Output of a DFT surrogate for known or invented materials

* Rb2PbBr3Cl (Ama2): ML-r2SCAN+U+rVV10 electron effective mass m* 0.5 m0
* Ra2InRuO6 (Fm-3m): ML-r2SCAN meta-GGA electron effective mass m* 2.6 m0
* Rb2UBiO6 (Fm-3m): ML-r2SCAN+U electron effective mass m* 9 m0
* MgAl2Te3Se (P21): ML-r2SCAN+rVV10 electron effective mass m* 0.4 m0
* monoclinic Sr9H15NO8 (P21, no. 4): ML-r2SCAN+rVV10 electron effective mass m* 1.1 m0
* monoclinic rubidium silver gold iodide (Rb2AgAu3I8) (C2/c, no. 15): ML-r2SCAN+rVV10 electron effective mass m* 0.6 m0
* SbP5O15 (P21/m): ML-r2SCAN+rVV10 electron effective mass m* 1.1 m0
* hexagonal PN (P63mc, no. 186): ML-r2SCAN meta-GGA electron effective mass m* 0.5 m0
* monoclinic MnCu4Si2S7 (C2, no. 5): ML-r2SCAN meta-GGA electron effective mass m* 6 m0
* K2GeBr4Cl2 (I4/mmm): ML-r2SCAN+rVV10 electron effective mass m* 0.4 m0
* hexagonal Mg3RbCs2Cl3F6 (P63/mmc, no. 194): ML-r2SCAN+rVV10 electron effective mass m* 0.5 m0
* triclinic zinc scandium chromium oxide (ZnSc2CrO6) (P-1, no. 2): ML-r2SCAN+U electron effective mass m* 6 m0